- MnCsP (P6₃/mmc), (112̄3)-oriented surface: ML-r2SCAN surface energy 0.4 J/m^2